These calculated values have been blurred a little, so none is exact.

The entry for F on O's site next to a vacancy of O in cubic Sc2O3 (Ia-3) records the approximate PBE0 ε(1+/0) − Ev as about 5.82 eV.
Note on Li replacing Ga paired with Zn replacing Ga in beta-gallium oxide (C2/m) (remark: the host may rearrange around Li_Ga–Zn_Ga(+1)): ε(1+/0) − Ev with approximate PBE0 is 1.93 eV.
Estimated ε(2+/1+) − Ev for Ge replacing Ga paired with Mn replacing Ga in gallium nitride (approximate DFT-HSE06): 0.77 eV.
Evaluating the ε(1+/0) − Ev for B replacing Al paired with Zr replacing Al in aluminum nitride with approximate DFT-HSE06 gives 4.08 eV.
[approximate DFT-HSE06] The ε(2-/3-) − Ev for Y replacing Hf paired with a vacant O site in monoclinic hafnium oxide (remark: at or just beyond a band edge in HSE06) is 5.6 eV.
The approximate DFT-r2SCAN data give the ε(2+/0) − Ev for N replacing O in c-indium oxide as 0.96 eV.
Based on approximate DFT-r2SCAN, the ε(2+/1+) − Ev for La replacing Al in α-alumina is estimated at about -0.38 eV.
If approximate PBE0 is used for C replacing O paired with N replacing O in hafnium oxide (Pca21), the resulting ε(0/1-) − Ev is about 3.9 eV.
With approximate PBE0, the ε(1-/3-) − Ev for Ge replacing Zr paired with Sc replacing Zr in baddeleyite (zirconia) is 4.45 eV.
Note that the approximate PBE0 ε(0/2-) − Ev for Ga replacing Si paired with P replacing Si in quartz (silica) (P3221) (remark: the host may rearrange around Ga_Si–P_Si(-2)) is 7.1 eV.
Based on approximate PBE0, the ε(1+/0) − Ev for Li on Mg's site next to Sc on Mg's site in MgO (Fm-3m) is estimated at about 1.03 eV.
The approximate DFT-HSE06 functional places the ε(2+/0) − Ev for Si on Ga's site next to interstitial H in zinc-blende GaAs (F-43m) at about -0.15 eV.
Note that the approximate DFT-r2SCAN ε(2-/4-) − Ev for B replacing Si paired with a vacant N site in β-silicon nitride (remark: B_Si–v_N(-2) has rearranged away from the named sites; B_Si–v_N(-4) can rearrange into a lower defect; the host may rearrange around B_Si–v_N(-4); B_Si–v_N(-4) may not be converged) is about 5.58 eV.
